CaGe(VO4)2(001) (No. 12), from the bulk band edges / ML-DFT (r2SCAN) / VBM depth below vacuum: 5.82 eV
CuZn2ScSe4 (No. 121), Zn_Sc defect, at the chemical potential limit most favorable to the defect / ML-r²SCAN with HSE06 band edges (remark: further charges may be stable) / defect formation energy E^f for a mid-gap Fermi level: -0.07 eV